Estimates for ideal, clean interfaces

{"formula": "Na(110) on Li3PO4(110) (lithiophosphate structure)", "xc": "estimated r2SCAN+rVV10", "remark": "this method failed a lab check: a work of adhesion's change between two substrates", "work of separation (WoS) [J m-2]": 0.4}
{"formula": "iridium(111) bonded to ε-TaN-structured tantalum nitride (10−11)", "xc": "estimated r2SCAN+rVV10", "remark": "this method has passed no lab check, and failed one on pairs that react", "work of separation (WoS) [J m-2]": 3.8}
{"formula": "C2/c NdNbO4(22-1) on Pmn21 Cu2HgSiSe4(010)", "xc": "estimated r2SCAN+rVV10", "work of interfacial separation [J m-2]": 0.8}
{"formula": "body-centered cubic sodium(100)/orthorhombic rhodium(III) sulfide (010)", "xc": "estimated r2SCAN+rVV10", "remark": "this method failed a lab check: work of separation", "work of interfacial separation [J m-2]": 1.6}
{"formula": "orthorhombic Ta5B6(010)/tetragonal diiron boride (001)", "xc": "estimated r2SCAN+rVV10", "work of interfacial separation [J m-2]": 7.1}
{"formula": "tetragonal pentamolybdenum trisilicide (101)/delafossite PtCoO2(0001)", "xc": "estimated r2SCAN+rVV10", "work of interfacial separation [J m-2]": 6.3}
{"formula": "barium(110) bonded to niobium disilicide (11−21)", "xc": "estimated r2SCAN+rVV10", "remark": "this method has passed no lab check, and failed one on pairs that react", "work of separation (WoS) [J m-2]": 1.8}
{"formula": "hexagonal technetium(10-10)/orthorhombic chrome carbide (001)", "xc": "estimated r2SCAN+rVV10", "work of interfacial separation [J m-2]": 5.4}
{"formula": "rhombohedral zinc metagermanate (0001)/rhombohedral RbLaS2(0001)", "xc": "estimated r2SCAN+rVV10", "work of interfacial separation [J m-2]": 0.4}
{"formula": "Fd-3m PrMg2(100) on R-3m PtCoO2(11-20)", "xc": "estimated r2SCAN+rVV10", "work of interfacial separation [J m-2]": 3.7}
{"formula": "Fm-3m Cu(111) on R-3m TlBiS2(10-14)", "xc": "estimated r2SCAN+rVV10", "remark": "this method failed a lab check: work of separation", "work of interfacial separation [J m-2]": 1.4}
{"formula": "hexagonal Hf5Si3(10-10)/titanium disilicide (010) [Cmcm]", "xc": "estimated r2SCAN+rVV10", "work of interfacial separation [J m-2]": 4.2}
{"formula": "monoclinic Ni3Sn4(001)/gallium selenide (0001) [P6_3/mmc]", "xc": "estimated r2SCAN+rVV10", "remark": "this method failed a lab check: work of separation", "work of interfacial separation [J m-2]": 0.4}
{"formula": "pyrite copper disulfide (100)/cubic cobalt aluminate (100)", "xc": "estimated r2SCAN+rVV10", "remark": "this method failed a lab check: work of separation", "work of interfacial separation [J m-2]": 1.1}
{"formula": "orthorhombic copper germanide (001)/γ-Ni(111)", "xc": "estimated r2SCAN+rVV10", "work of interfacial separation [J m-2]": 3.3}
{"formula": "rhombohedral lanthanum aluminate (01-12)/rhombohedral RbLaO2(10-14)", "xc": "estimated r2SCAN+rVV10", "work of interfacial separation [J m-2]": 1}